CuInS4Ti(011) surface in Imma
functional: ML-RPBE
RPBE-calculated hydrogen adsorption energy ΔE_H*: -0.3 eV

CuTe5(02-21) surface in P-3m1
functional: an ML model of the study of adsorption in HSE06+D4 (starting from r²SCAN's structures)
N adsorption energy (HSE06+D4): 2.1 eV